Read every value below as a machine-learned estimate of what the stated method would give, not as a calculation or measurement. Some random noise has been added.

For the interfacial segregation energy for a substitutional C atom at the interface of Si(110) with an overlayer of Er3Si5 (remark: an idealized interface), the ML-r2SCAN value is -0.9 eV.
Turning to a defect pair in SiGe (F-43m) with a single S atom replacing Ge next to a single Cu atom replacing Si, the ML-HSE06 neutral-state binding energy amounts to about 2.5 eV.
The value we adopt for the ML-r2SCAN dopant segregation energy of one Cu atom in an interstitial position at the interface between In and Si(111) (remark: an idealized interface) is -0.86 eV.
Density functional theory with ML-HSE06 puts the capture energy (drop in energy on adding one neutral interstitial to the neutral cluster) for the complex formed when the Zr interstitial joins a dopant-vacancy complex of composition Sn4V in silicon at 1.39 eV.
With ML-r2SCAN, the segregation energy (negative when the best interface site is more stable than a site inside the semiconductor) for an extra vanadium atom between lattice sites at the boundary between Si(111) and a film of CuGa2 (remark: an idealized interface) is -0.97 eV.
Note on a layer of Cr(110) on a substrate of Sn-ended 211 MAX-type Zr2SnC(0001) with an amount of F equivalent to 0.44 ML sandwiched between them (remark: this method has passed no lab check, and failed one on pairs that react): work of separation after relaxation with ML-r2SCAN+rVV10 is 0.85 J/m2.
For a system consisting of an interface holding N at 6.4 atoms per nm² between TiN(001) and FeB-type TiB(210) (remark: not checked against measurements), the ML-r2SCAN relaxed separation energy per unit area is 0.0 J/m2.
Based on ML-r2SCAN+rVV10, the impurity-modified work of separation for the Cu(111)-on-TiSi-ended Mn5Si3-type Ti5Si3(0001) interface carrying 1.0e15 atoms/cm² of B (remark: this method has passed no lab check, and failed one on pairs that react) is estimated at 3.6 J/m2.
If you need the relaxed separation work for the Ga(010)/SiC(11-20) (4H structure) stack with 11.2 atoms/nm² of N between the layers (remark: not checked against measurements), ML-r2SCAN gives 2.1 J/m².
The ML-HSE06 value of the association energy (energy released on pairing, with all species neutral) for the nearest-neighbour configuration of the P-on-O substitution and the Zn-on-Ti substitution in anatase TiO2 is 2.52 eV.
When vanadium substituting for Ge and Cr at an interstitial site on neighbouring sites in Ge is treated with ML-HSE06, the binding energy (cost of moving the two defects far apart, all species neutral) is 2.5 eV.
The short answer is that the ML-r2SCAN segregation energy (best interface site versus semiconductor bulk, negative values favour pile-up) for an interstitial Ta atom at the WSi2/SiGe(001) interface (remark: an idealized interface) is about -2.9 eV.
